Surrogate-model predictions

Crystal, System, Theory, "Association energy (Cl(C)²⁻ + Ge(C)⁰ → (Cl(C)-Ge(C))²⁻, energy released on pairing) [eV]"
diamond (carbon), Cl(C)-Ge(C) pair, ML-predicted HSE06, 1.34